Surrogate-model predictions for real and hypothetical materials

Hf1 La2 N4 Y1 (space group P2/m), (100) slab
functional: ML-RPBE
adsorption energy of O by RPBE: -1.1 eV

La1 Na3 Np2 Se6 (space group C2/m)
functional: ML-r2SCAN+rVV10
hole mass: 1.5 m_e

monolayer α-In2Se3 (octahedral In down) on TiN(100)
functional: ML-r2SCAN+rVV10 with HSE06 band edges
remark: this method failed a lab check
electron barrier: -0.6 eV

PbB2S4 (space group Pnma), (010) surface, from the bulk band edges
functional: ML-r2SCAN meta-GGA
ionization potential: 6.0 eV

Ag1 Se2 Y1 (space group P212121), (011) slab, from the bulk band edges
functional: ML-r2SCAN meta-GGA
ionization potential: 5.6 eV

Cr1 Mg2 Na4 O8 Si1 (space group I-4)
functional: ML-r2SCAN+U
hole mass: 16 m_e

Ge1 K3 Te3 (space group C2/c), (100) slab, from the bulk band edges
functional: ML-HSE06 hybrid DFT
ionization potential: 3.9 eV

TeS4O14 (space group P21/c), (11-1) surface
functional: ML-r2SCAN+rVV10
ionization potential: 9.1 eV

Mg2 Sb2 Sr1 (space group P-3m1), Mg self-interstitial, growth conditions giving the lowest defect formation energy
functional: ML-r2SCAN+rVV10 with HSE06 band edges
remark: further charges may be stable
formation energy with Fermi level in mid gap: 0.8 eV

Ga4 La2 Sr1 (space group P42/mnm)
functional: ML-r2SCAN+rVV10
bulk modulus: 53 GPa

tetragonal Ta3B2 (100) on a B27-TiB (001) substrate, lattice match 2
functional: ML-r2SCAN+rVV10
remark: this method failed a lab check
work of separation: 5.5 J/m²

Ba1 Ca1 O6 Sb1 Y1 (space group P-1), (100) slab
functional: ML-r2SCAN meta-GGA
surface energy: 1.2 J/m²

P (space group Cmce), substitutional O impurity
functional: ML-r2SCAN+rVV10 with HSE06 band edges
remark: further charges may be stable
transition level above valence band (0/-1): 0.0 eV

Mg4 Sn1 Sr1 (space group F-43m)
functional: ML-r2SCAN meta-GGA
shear modulus: 18 GPa

ZrGe2O6 (space group P-31m), (0001) surface
functional: ML-r2SCAN meta-GGA
surface energy: 1.5 J/m²

I1 In5 S5 (space group Pmn21)
functional: ML-HSE06 hybrid DFT
estimated band gap: 1.6 eV

KNbO3/LaLuO3 heterojunction, strained to LaScO3 (001)
functional: an ML model of a dielectric-dependent hybrid+SOC
remark: this method failed a lab check
electron barrier from the first layer into the second: 3.9 eV

Ag18 As5 Cr1 Se18 (space group P1)
functional: ML-r2SCAN+rVV10
bulk modulus: 41 GPa

Ta1 Zr3 (space group P4/nmm)
functional: ML-r2SCAN, quasi-harmonic to first order
mean linear thermal expansion at 300 K by r2SCAN: 7 10⁻⁶/K

Cu2 F3 Na1 S2 Si1 (space group P-4), (201) slab
functional: ML-r2SCAN meta-GGA
surface energy: 0.3 J/m²

amorphous Ti47Zr35Ni18
functional: ML-r2SCAN meta-GGA
remark: a learned potential made the glass; the modulus is about 15% above a fully relaxed glass's
Young's modulus: 78 GPa

amorphous Co60Ti20B13Al7
functional: ML-r2SCAN meta-GGA
remark: a learned potential made the glass; the modulus is about 15% above a fully relaxed glass's
Young's modulus: 162 GPa

crystalline Zr3WN4 electrode on Al2O3, with 2 interfacial O atoms per nm²
functional: ML-r2SCAN meta-GGA
remark: a learned potential made the glass
unrelaxed work of separation: 3.7 J/m²

Ca5 Mn2 Se11 Zn4 (space group C2/m), carriers: holes
functional: ML-HSE06 with spin-orbit coupling where it matters, averaged at 300 K, over all directions
mean hole mass in HSE06: 1.2 mₑ

Br1 Si2 Sm3 Te8 (space group C2/c), (20-1) slab
functional: ML-r2SCAN meta-GGA
remark: 4f levels left out
ionization potential: 5.6 eV

Mg1 Ru6 Zr5 (space group Immm)
functional: ML-r2SCAN meta-GGA
energy of formation: -0.6 eV per atom

hexagonal tungsten bronze-type AlF3, interstitial H
functional: ML-r2SCAN with HSE06 band edges
remark: further charges may be stable
transition level above valence band (0/-1): 7.5 eV

C3 Eu1 Nb2 (space group P-4n2)
functional: ML-r2SCAN meta-GGA
shear modulus: 102 GPa

In0.0625Ga0.9375As0.9375P0.0625/InxGa1−xAs (x = 0.375) heterojunction, strained to AlAs (001)
functional: ML-HSE06+SOC
remark: this method failed a lab check
electron barrier from the first layer into the second: -0.3 eV

Li2O2 (space group P63/mmc), N on O's site
functional: ML-DD-RSH-CAM
remark: further charges may be stable
transition level above valence band (0/-1): 5.1 eV

Sr3CaZn8Cd4O16 (space group P2), (001) surface, from the bulk band edges
functional: ML-HSE06 hybrid DFT
ionization potential: 5.9 eV

B6 Ca6 O18 Sr1 Zr1 (space group R-3), (11-20) slab, from the bulk band edges
functional: ML-r2SCAN meta-GGA
ionization potential: 4.7 eV